Approximate values: calculated results with some random noise added.

In approximate DFT (r2SCAN), the formation energy of a vacancy associated with vacancy-mediated Al diffusion on the Rh sublattice in Rh (Fm-3m, fcc) is about 2.41 eV.
When a MgI2/BN van der Waals heterostructure is treated with approximate r²SCAN+rVV10 with HSE06 band edges, the conduction band step from the bottom layer to the top layer is -1.38 eV.
In the case of a CaMg2Sb2 (0001)/La3TaO7 (110) heterostructure, the conduction band step from the substrate to the film from approximate r²SCAN+rVV10 with HSE06 band edges is -0.75 eV.
Using approximate hybrid DFT (HSE06), we find that the complex binding energy (positive means attraction) for neutral pair from neutral constituents for the Mg-F pair (Mg_Hf–F_i) in m-HfO2 (remark: Mg_Hf–F_i(-1) can rearrange into a lower defect; Mg_Hf–F_i can rearrange into a lower defect; the host may rearrange around F_i(0); F_i can rearrange into a lower defect) is about 0.5 eV.
Density functional theory with approximate r²SCAN (VASP, relaxed, k points: 4, spin orbit: False) puts the dopant segregation energy referenced to the bulk for the indium impurity occupying silicon site 1 in plane 4, surrounded by 4 Si, at an amorphous Ti0.50Si0.50 contact on silicon (sample 11) at about -0.8 eV.
According to approximate DFT (r2SCAN), the maximum saddle-point energy of jumps in which the solute moves for vacancy-mediated Zn diffusion on the Ga sublattice in GaSb (F-43m, zinc-blende, 4- charge state) (remark: The guest and the vacancy have formal charges of one sign, so they may repel, and be kept together only by the definition) equals about 1.71 eV.
We report the approximate DFT (r2SCAN) maximum saddle-point energy of jumps in which the solute moves for vacancy-mediated N diffusion on the O sublattice in SrTiO3 (I4/mcm, tetragonal, 1+ charge state) (remark: The test that the top is a first-order saddle didn't settle) as about 1.6 eV.
For Ca on Y's site next to F on O's site in cubic Y2O3 (Ia-3) (remark: the host may rearrange around Ca_Y(+1)), the complex binding energy (positive means attraction) for Fermi level at the host's own trapped hole's level expected from approximate hybrid DFT (HSE06) is about -0.33 eV.
System: the β-(In0.125Ga0.875)2O3/β-Al0.75In0.5Ga0.75O3 heterojunction on β-Ga2O3(001) (remark: this method failed a lab check: barrier for holes); functional: approximate dielectric-dependent hybrid+SOC; valence band step from the second layer to the first layer: about -0.1 eV.
As for the N-Ta pair (N_O–Ta_Zr) in baddeleyite (ZrO2), the lowest energy found relative to the nearest-neighbour configuration for defects 4.63 Å apart in charge state 0 with approximate DFT (r2SCAN) comes out at 0.2 eV.
Our approximate DFT (r2SCAN) estimate of the upper-bound estimate of the three-dimensional migration energy barrier for vacancy-mediated In diffusion on the Zr sublattice in ZrO2 (P21/c, monoclinic, 5- charge state) (remark: The guest and the vacancy have formal charges of one sign, so they may repel, and be kept together only by the definition) is about 3.75 eV.
For the C-O pair (C_Al–O_i) in α-Al2O3 (remark: C_Al–O_i(-7) is lower with its parts further apart; the host may rearrange around C_Al–O_i(-7); some electrons of C_Al–O_i(-7) may be the host's own; C_Al–O_i(-7) may not be converged; the host may rearrange around C_Al(-3)), approximate hybrid DFT (HSE06) gives the complex binding energy (positive means attraction) for EF at the CBM as about 1.16 eV.
